Neural-network predictions for possibly hypothetical materials (not simulated directly).

Crystal, Method, Remark, Result
amorphous Ti₀.₉Hf₀.₁O₂ on top of GaSb, ML-r²SCAN with hybrid band edges, a learned potential made the glass; this method failed a lab check, conduction-band offset ΔEc (Ti₀.₉Hf₀.₁O₂ relative to GaSb) 0.82 eV
amorphous Hf0.9Al0.1O1.95 on monolayer WS2, ML-r²SCAN with hybrid band edges, a learned potential made the glass; this method failed a lab check, conduction-band offset ΔEc (Hf₀.₉Al₀.₁O₁.₉₅ relative to WS₂) 1.93 eV
amorphous CuO on top of 4H-SiC, ML-r²SCAN with hybrid band edges, a learned potential made the glass; this method failed a lab check, conduction-band offset ΔEc (CuO relative to 4H-SiC) -0.30 eV
amorphous Ga₀.₈La₀.₂O₁.₅ on top of 1L MoS₂, ML-r²SCAN with hybrid band edges, a learned potential made the glass; this method failed a lab check, conduction-band offset ΔEc (Ga₀.₈La₀.₂O₁.₅ relative to MoS₂) 1.24 eV
amorphous P₀.₈Y₀.₂O₂.₃ on top of 1L MoS₂, ML-r²SCAN with hybrid band edges, a learned potential made the glass; this method failed a lab check, conduction-band offset ΔEc (P₀.₈Y₀.₂O₂.₃ relative to MoS₂) 3.19 eV
amorphous Ta₀.₈Si₀.₂O₂.₄ on top of 1L MoTe₂, ML-r²SCAN with hybrid band edges, a learned potential made the glass; this method failed a lab check, conduction-band offset ΔEc (Ta₀.₈Si₀.₂O₂.₄ relative to MoTe₂) 0.48 eV
amorphous B0.6Y0.4O1.29N0.14 on GaSb, ML-r²SCAN with hybrid band edges, a learned potential made the glass; this method failed a lab check, conduction-band offset ΔEc (B₀.₆Y₀.₄O₁.₂₉N₀.₁₄ relative to GaSb) 2.93 eV
amorphous Sc0.6Zr0.4O1.7 on monolayer WS2, ML-r²SCAN with hybrid band edges, a learned potential made the glass; this method failed a lab check, conduction-band offset ΔEc (Sc₀.₆Zr₀.₄O₁.₇ relative to WS₂) 1.99 eV
amorphous Ga0.9Dy0.1O1.5 on GaN, ML-r²SCAN with hybrid band edges, a learned potential made the glass; this method failed a lab check; 4f levels left out, conduction-band offset ΔEc (Ga₀.₉Dy₀.₁O₁.₅ relative to GaN) 0.51 eV
amorphous Mg₀.₇Ga₀.₃O₁.₁₅ on top of 1L WS₂, ML-r²SCAN with hybrid band edges, a learned potential made the glass; this method failed a lab check, conduction-band offset ΔEc (Mg₀.₇Ga₀.₃O₁.₁₅ relative to WS₂) 1.88 eV
amorphous Ti₀.₆Ge₀.₄O₂ on top of GaN, ML-r²SCAN with hybrid band edges, a learned potential made the glass; this method failed a lab check, conduction-band offset ΔEc (Ti₀.₆Ge₀.₄O₂ relative to GaN) 1.16 eV
amorphous Zr₀.₆La₀.₄O₁.₈ on top of 1L MoS₂, ML-r²SCAN with hybrid band edges, a learned potential made the glass; this method failed a lab check, conduction-band offset ΔEc (Zr₀.₆La₀.₄O₁.₈ relative to MoS₂) 3.05 eV
amorphous SiO₁.₄₅N₀.₃₆ on top of 4H-SiC, ML-r²SCAN with hybrid band edges, a learned potential made the glass; this method failed a lab check, conduction-band offset ΔEc (Si₁O₁.₄₅N₀.₃₆ relative to 4H-SiC) 2.70 eV
amorphous P₂Zr₂O₇ on top of GaN, ML-r²SCAN with hybrid band edges, a learned potential made the glass; this method failed a lab check, conduction-band offset ΔEc (P₂Zr₂O₇ relative to GaN) 2.73 eV
amorphous Sc₀.₇B₀.₃O₁.₅ on top of SiGe, ML-r²SCAN with hybrid band edges, a learned potential made the glass; this method failed a lab check, conduction-band offset ΔEc (Sc₀.₇B₀.₃O₁.₅ relative to SiGe) 2.39 eV
amorphous Ta0.8In0.2O2.3 on InAs, ML-r²SCAN with hybrid band edges, a learned potential made the glass; this method failed a lab check, conduction-band offset ΔEc (Ta₀.₈In₀.₂O₂.₃ relative to InAs) 2.61 eV
amorphous Hf₀.₆Si₀.₄O₁.₇₁N₀.₁₉ on top of SiGe, ML-r²SCAN with hybrid band edges, a learned potential made the glass; this method failed a lab check, conduction-band offset ΔEc (Hf₀.₆Si₀.₄O₁.₇₁N₀.₁₉ relative to SiGe) 2.24 eV
amorphous Er₀.₅Mg₀.₅O₀.₉₁N₀.₂₃ on top of 1L WS₂, ML-r²SCAN with hybrid band edges, a learned potential made the glass; this method failed a lab check; 4f levels left out, conduction-band offset ΔEc (Er₀.₅Mg₀.₅O₀.₉₁N₀.₂₃ relative to WS₂) 2.45 eV
amorphous HfO₂ on top of AlGaAs₂, ML-r²SCAN with hybrid band edges, a learned potential made the glass; this method failed a lab check, conduction-band offset ΔEc (HfO₂ relative to AlGaAs₂) 1.33 eV
amorphous Sc₀.₇Er₀.₃O₁.₅ on top of GaN, ML-r²SCAN with hybrid band edges, a learned potential made the glass; this method failed a lab check; 4f levels left out, conduction-band offset ΔEc (Sc₀.₇Er₀.₃O₁.₅ relative to GaN) 1.62 eV
amorphous HoO₁.₇₁Si₀.₁₉ on top of Si, ML-r²SCAN with hybrid band edges, a learned potential made the glass; this method failed a lab check; 4f levels left out, conduction-band offset ΔEc (Ho₁O₁.₇₁Si₀.₁₉ relative to Si) 1.79 eV
amorphous Y₀.₈Ti₀.₂O₁.₆ on top of SiGe, ML-r²SCAN with hybrid band edges, a learned potential made the glass; this method failed a lab check, conduction-band offset ΔEc (Y₀.₈Ti₀.₂O₁.₆ relative to SiGe) 1.81 eV
amorphous Hf0.6Ta0.4O2.2 on Ga2AsP, ML-r²SCAN with hybrid band edges, a learned potential made the glass; this method failed a lab check, conduction-band offset ΔEc (Hf₀.₆Ta₀.₄O₂.₂ relative to Ga₂AsP) 1.23 eV
amorphous Hf₀.₆Ba₀.₄O₁.₆ on top of GaN, ML-r²SCAN with hybrid band edges, a learned potential made the glass; this method failed a lab check, conduction-band offset ΔEc (Hf₀.₆Ba₀.₄O₁.₆ relative to GaN) 1.87 eV